Surrogate-model predictions

crystal, symmetry, case, theory, result
wurtzite ZnO, -, complex of the Zr-on-Zn substitution and substitutional Hf on the Zn site at nearest-neighbour separation, ML-estimated HSE06, pair binding energy (Hf_Zn(+2) + Zr_Zn(+2) + 2 e⁻ → Hf_Zn–Zr_Zn(+2)) -0.85 eV
"Hf0.5Zr0.5O2 in hafnia's polar orthorhombic form, with Hf and Zr in alternate (001) planes", -, first-neighbour pair formed by the N_i defect and C on the O sublattice, ML-estimated HSE06, binding energy of the complex formed via C_O(-2) + N_i(-1) → C_O–N_i(-3) -0.04 eV
h-BN, P63/mmc, Ag on B's site next to Zn on B's site, estimated HSE06, binding energy for Ag_B(0) + Zn_B(0) → Ag_B–Zn_B(0) 1.21 eV
"crystalline InGaZnO4, with Ga and Zn ordered in rows", -, Na on Ga's site next to Nb on Zn's site, ML-predicted HSE06, charge-neutral pair binding energy 5.37 eV
hexagonal La2O3, -, Li_La-Ta_La complex, ML-estimated HSE06, complex binding energy for total charge -1 0.57 eV
alpha-SnO, P4/nmm, Si substituting for O next to the K interstitial, estimated HSE06, binding energy of the neutral pair 0.31 eV
w-AlN, -, Ga_Al-W_Al complex, estimated HSE06, binding energy (positive if they attract) (between neutral defects) -0.02 eV
zinc-blende GaAs, -, Se_As-Li_i pair, surrogate HSE06, association energy for Se_As(+1) + Li_i(+1) + 2 e⁻ → Se_As–Li_i(0) -0.12 eV
Ge-I, -, B_Ge-F_i pair, ML-estimated HSE06, binding energy (positive if they attract) (between neutral defects) 0.96 eV
monoclinic ZrO2, -, N on O's site next to interstitial Co, ML-HSE06, binding energy (positive if they attract) (Fermi level at the conduction band's bottom) 0.14 eV
sapphire (Al2O3), -, yttrium incorporated on the aluminum sublattice paired with an interstitial vanadium atom, ML-predicted HSE06, "pair binding energy (Y_Al⁰ + vanadium_i⁰ -> (Y_Al–vanadium_i)⁰, isolated defects minus complex) 0.57 eV"
4H-SiC, P63mc, nearest-neighbour pair of Ni at an interstitial site and a single As atom replacing Si, estimated HSE06, fixed-charge binding energy for As_Si(+1) + Ni_i(-1) → As_Si–Ni_i(0) 0.68 eV
silicon, -, interstitial Cu next to interstitial O, surrogate HSE06, stabilization energy of the pair in Cu_i(0) + O_i(0) → Cu_i–O_i(0) 0.24 eV
rutile TiO2, P42/mnm, C_O-V_O complex, estimated HSE06, neutral-state association energy 1.63 eV
fluorite CaF2, -, single F interstitial adjacent to Re on the Ca sublattice, ML-estimated HSE06, defect-pair binding energy for Re_Ca(+3) + F_i(-1) → Re_Ca–F_i(+2) 1.99 eV
monoclinic HfO2, -, nearest-neighbor pair of substitutional sulfur on the oxygen sublattice and molybdenum substituting for hafnium, surrogate HSE06, "energy lowering upon pairing, Mo_Hf(0) + S_O(0) → Mo_Hf–S_O(0) 0.58 eV"
orthorhombic Si2N2O, -, Ti_Si-Li_i complex, ML-predicted HSE06, pair binding energy for a Fermi level at mid-gap 0.28 eV
zinc-blende ZnSe, F-43m, C_Zn-Cl_Se pair, ML-estimated HSE06, binding energy (positive if they attract) (C_Zn(-2) + Cl_Se(+1) → C_Zn–Cl_Se(-1)) 1.74 eV
zinc-blende GaP, -, nearest-neighbor pair of the Ga vacancy and K in place of one Ga atom, ML-estimated HSE06, binding energy (positive if they attract) (K_Ga(0) + v_Ga(-1) → K_Ga–v_Ga(-1)) 2.11 eV
2H-MoS2, -, Si_S substitution next to a Mo vacancy, ML-HSE06, "complex binding energy, Si_S(0) + v_Mo(0) + h⁺ → Si_S–v_Mo(+1) 2.95 eV"
wurtzite GaN, P63mc, one Ca atom in place of a host Ga atom immediately neighbouring Cr at an interstitial site, surrogate HSE06, binding energy of the pair in charge state +2 2.02 eV
zinc-blende ZnS, F-43m, nitrogen at the sulfur position paired with a vanadium interstitial defect, surrogate DFT-HSE06, "Eb (> 0 is attractive) for n-type limit, EF = Ec 0.55 eV"
cubic Y2O3, -, first-neighbour pair formed by interstitial K and Si substituting for Y, ML-HSE06, defect-pair binding energy for Si_Y(-1) + K_i(+1) → Si_Y–K_i(0) 0.95 eV
zinc-blende CdTe, -, Be_Cd-Br_Te pair, surrogate HSE06, neutral binding energy 0.01 eV
alpha-quartz GeO2, P3121, Mg-on-Ge substitution in the first coordination shell of one Ti atom in place of a host Ge atom, ML-estimated HSE06, association energy for Mg_Ge(-1) + Ti_Ge(0) → Mg_Ge–Ti_Ge(-1) 0.49 eV
zinc-blende GaSb, -, nearest-neighbour pair of Nb on the Ga sublattice and the P_Ga substitutional defect, ML-predicted HSE06, "energy lowering upon pairing, Nb_Ga(0) + P_Ga(+2) → Nb_Ga–P_Ga(+2) 0.09 eV"
β-Ga2O3, -, substitutional Hf on the Ga site and substitutional Fe on the Ga site side by side, ML-predicted HSE06, binding energy for all-neutral constituents 1 eV
"SiGe, ordered as zinc blende (the real alloy is random)", -, nearest-neighbor pair of Se replacing a Si atom and substitutional Be on the Si sublattice, surrogate HSE06, "energy lowering upon pairing, Be_Si(-2) + Se_Si(+1) → Be_Si–Se_Si(-1) 0.66 eV"
cubic diamond (C), -, defect pair of a vanadium interstitial defect and a Cl interstitial defect, ML-predicted HSE06, E_bind for Cl_i^{+1} + vanadium_i^{+1} ⇌ (Cl_i–vanadium_i)^{+2} (energy released on pairing) 1.21 eV
ceria (CeO2), Fm-3m, Te at a site normally held by O immediately neighbouring one Zr atom in place of a host Ce atom, ML-HSE06, "complex binding energy, Te_O(-2) + Zr_Ce(0) → Te_O–Zr_Ce(-2) 0.91 eV"
cubic BAs, -, vacant B site paired with a Li_i interstitial, ML-estimated HSE06, complex binding energy with E_F at mid-gap 1.98 eV
zinc-blende InP, F-43m, nearest-neighbour pair of a single S atom replacing P and an extra C atom between lattice sites, estimated HSE06, binding energy (attraction positive) for S_P(+1) + C_i(+1) → S_P–C_i(+2) -0.31 eV